Output of a DFT surrogate:

Task: estimate the ML-r2SCAN, with HSE06's ε∞ result for Na2CaSiO4 (Amm2).
Answer: static dielectric constant 7.9

Q: What does ML-HSE give for Rb2Zn2HfS5 (Cmcm)?
A: The electronic permittivity is 4.69.

Q: What does ML-r²SCAN give for PtAu2Zn8 (C2/m)?
A: The plasma frequency is 6.81 eV.

Q: What does ML-r²SCAN give for the (100) surface plane of Ba3Ga4Al2 (C2/m)?
A: The work function is 2.43 eV.

Task: estimate the ML-r²SCAN result for Ba3Zn2Cr2Ga (Pnma).
Answer: predicted band gap 0.00 eV

Q: What does ML-r²SCAN give for the (100) surface plane of Y2Si3 (Cmce)?
A: The work function is 3.41 eV.

Q: What does ML-r2SCAN+rVV10 give for the (11-20) surface plane of SiC (P6_3mc)?
A: The ionization potential is 5.75 eV.

Q: What does ML-RPBE give for the (210) surface plane of NiCo2 (Fm-3m)?
A: The adsorption energy of O by RPBE is -0.08 eV.

Q: What does ML-HSE give for Se on Br's site in Li2MgBr4 (Cmmm) (remark: further charges may be stable)?
A: The transition level above valence band (0/-1) is 1.94 eV.

Task: estimate the ML-r2SCAN+rVV10 result for the FeS2 (100) [Pa-3]/La2Si2O7 (001) [P2_1/c] interface (remark: this method failed a lab check).
Answer: work of separation 0.82 J/m²

Q: What does ML-r²SCAN give for Li2CaSi (P6_3/mmc)?
A: The bulk modulus is 36.3 GPa.

Q: What does ML-r²SCAN give for Ru3Co2Zn (P4/mmm)?
A: The plasma frequency is 4.74 eV.

Task: estimate the ML-r²SCAN result for K3Be4Zn5P7 (C2/m) (at 300 K).
Answer: isotopically pure lattice thermal conductivity 3.03 W/(m K)

Task: estimate the ML-r²SCAN result for Hf4AgSn (Cmmm).
Answer: plasma frequency 3.36 eV

Q: What does ML-r²SCAN give for Nb5W4Rh (P4/mmm)?
A: The formation energy is -0.11 eV per atom.

Task: estimate the ML-r2SCAN+rVV10 result for the (0001) surface of RhPd4Si2Mg (P31m).
Answer: work function 4.00 eV

Task: estimate the ML-r²SCAN result for Zr6S (P-1).
Answer: plasma frequency 2.00 eV

Task: estimate the ML-r2SCAN0 result for Cs2LaGaO4 (I-42m).
Answer: predicted band gap 6.04 eV

Task: estimate the ML-r2SCANh result for HfSi5N8 (C2/m).
Answer: static dielectric constant 12.7

Task: estimate the ML-r2SCAN, quasi-harmonic to first order result for Rh3Ni2 (P-3m1).
Answer: mean linear thermal expansion at 300 K by r2SCAN 10.1 10⁻⁶/K

Task: estimate the ML-r²SCAN result for CoNi3In8 (Pm-3m).
Answer: resistivity at 300 K 7.7 μΩ cm

Task: estimate the ML-r²SCAN result for Zr in Au at 650 K.
Answer: free energy of segregation to grain boundaries -0.19 eV

Task: estimate the ML-r2SCAN with HSE06's shift result for melt-quenched amorphous Si–Ti–Zr–Al–O (11.4 at.% Si, 10 at.% Ti, 6.5 at.% Zr, 6.5 at.% Al and 65.6 at.% O) (remark: a learned potential made the glass; this method failed a lab check).
Answer: predicted Tauc gap 4.48 eV

Q: What does ML-r²SCAN give for Ti2IrAg2 (I4/mmm)?
A: The shear modulus is 57 GPa.